Neural-network predictions for known or invented materials (not simulated directly):

When the (201̄) face of F5 K1 Sb1 (space group #8) (from the bulk band edges) is calculated with ML-HSE06, the ionization potential is 8.01 eV.

When a-Al₂O₃ with a BaCu overlayer is calculated with ML-r2SCAN (remark: a learned potential made the glass), the rigid work of separation is 2.09 J m⁻².

We ran ML-r2SCAN on the Sc_Si–Si_Sc double antisite in Ni2 Sc1 Si1 (space group #164) (charge: 0) and found that its defect formation energy E_form of a closely spaced antisite pair is 2.68 eV.

When As2 Cs4 Mn1 S8 (space group #2) is calculated with ML-r2SCAN+rVV10, the electron band mass is 3.7 m_0.